# Values estimated by a neural network for real and hypothetical materials (not simulated directly)

* tetragonal MoO$_{2}$ (100) deposited on orthorhombic Cu$_{2}$GeTe$_{3}$ (010): ML-r2SCAN+rVV10 contact potential 1.56 eV
* tetragonal TaMoN (001) deposited on hexagonal MoP (10-11): ML-r2SCAN+rVV10 contact potential -1.72 eV